Compound & Space group & System & Functional & Remark & Result \\
\hline
Ca3ZnO4 & R-3m, No. 166 & (01-18) face, from the bulk band edges & ML-DFT-r2SCAN & - & ionization energy 4.5 eV \\
a-(B2O3)0.59(Na2O)0.27(Al2O3)0.14 & - & - & ML-r2SCAN+rVV10 & a learned potential made the glass & density 2.2 g cm⁻³ \\
KCu2PSe4 & P2_13, No. 198 & - & ML-r2SCAN and r2SCAN+rVV10 & - & high-frequency dielectric constant 6.7 \\
a-Si53C34N13 (at.%, 2.191 g/cc) & - & - & ML-r2SCAN+rVV10 & a learned potential made the glass & E 141 GPa \\
Ti2MnAlCrGaFe2 & I4/mmm, No. 139 & - & ML-DFT-r2SCAN & - & incompressibility 120 GPa \\
a-Bi62As28Se10 & - & - & ML-r2SCAN with HSE06's shift & a learned potential made the glass; this method failed a lab check & predicted optical band gap Eg from the Tauc plot 0.6 eV \\
K3Bi(0001)/Ta3N5(001) & - & - & ML-r2SCAN+rVV10 & this method failed a lab check & work of separation (WoS) 1.0 J m⁻² \\
Ti6Cr7 & R-3m & (01-12) surface & ML-DFT-r2SCAN & - & work function Φ 3.9 eV \\